Neural-network predictions for materials that may not exist (not calculations).

amorphous Si61Mg19Zn12Al8 oxide; ML-r2SCAN+rVV10 (remark: a learned potential made the glass); density 2.8 g/cm³
β-Co (110)/hexagonal CdS (112̄0) interface; ML-r2SCAN+rVV10 (remark: this method failed a lab check); work of interfacial separation 1.8 J m⁻²
Cs2KAlAs2 (Ibam); ML-r2SCAN+rVV10; bulk modulus B 20 GPa
AgCa₆Pd₅ (Cmmm), (110) slab; ML-RPBE; S adsorption energy (RPBE) -2.2 eV
Al₃HfSi (Cmcm), (010) slab; ML-GGA-PBEsol; WF 4.2 eV
1L-arsenene supported on NiSi₂ (111); ML-r2SCAN+rVV10; rigid work of separation 0.7 J m⁻²
AsNaS (Pnma), neutral sodium monovacancy, Na-rich conditions; ML-r²SCAN; E_f 2.9 eV
BiGe₄Mn₅Sc₆ (P1̄); ML-r²SCAN; plasma energy ħω_p 1.1 eV
interface between Ga (010) and MnP-type PtSi (210); ML-r2SCAN+rVV10 (remark: this method failed a lab check); work of separation (WoS) 2.1 J m⁻²
Sc4Pt3Ag (P31m), (10-13) surface; ML-r²SCAN; surface energy per unit area 1.4 J m⁻²
InIrSn₂ (Cmcm), (310) slab; ML-r²SCAN; WF 4.3 eV
CaGa₅Pd (Pnma), (011) slab; ML-r²SCAN; adsorption energy E_ads of H at the r2SCAN level -0.2 eV
AsCa₂Mg₂O₁₂Pb₂Y (I4₁/acd); ML-r²SCAN; estimated bandgap 2.1 eV
Hf2H4O2SeS (Pc), (100) surface; ML-r2SCAN+rVV10; surface energy per unit area 0.4 J m⁻²
Au₂Ca₃Sr (C2/m); ML-r²SCAN; plasma energy ħω_p 2.7 eV
Al₃O₈Pb₂Sm (Pn3̄m); ML-r2SCAN+rVV10; electron effective mass m* 0.8 m_0
two-layer bismuth; ML-r2SCAN+rVV10 (remark: this method failed a lab check); interlayer separation energy 0.37 J m⁻²
In₂Pt₉Si (P4/mmm); ML-r²SCAN; plasma energy ħω_p 3.5 eV
SrZr0.25Sn0.75O3/KTa0.75Nb0.25O3 on SrTiO3(001); an ML model of a dielectric-dependent hybrid with spin–orbit coupling (remark: this method failed a lab check); conduction band lineup (KTa₀.₇₅Nb₀.₂₅O₃ measured from SrZr₀.₂₅Sn₀.₇₅O₃) -1.8 eV
amorphous selenium-sulfur (63 at.% Se and 37 at.% S); ML-r2SCAN+rVV10 (remark: a learned potential made the glass); density 3.4 g/cm³
Sn/Si0.375Ge0.625 on Ge(001); ML-HSE06 with spin–orbit coupling (remark: this method failed a lab check); valence band lineup (Sn measured from Si₀.₃₇₅Ge₀.₆₂₅) 0.3 eV
InₓGa₁₋ₓAs (x = 0.125)/In₀.₅₆₂₅Ga₀.₄₃₇₅As₀.₆₂₅P₀.₃₇₅, coherently strained to (001)-oriented GaSb; ML-HSE06 with spin–orbit coupling (remark: this method failed a lab check); valence band lineup (In₀.₁₂₅Ga₀.₈₇₅As measured from In₀.₅₆₂₅Ga₀.₄₃₇₅As₀.₆₂₅P₀.₃₇₅) 0.2 eV
amorphous Fe60B33Ta7; ML-r²SCAN (remark: a learned potential made the glass); formation energy E_f 0.0 eV per atom
S₂Sc₂Te (Immm); ML-r2SCAN and r2SCAN+rVV10; static dielectric constant ε_0 20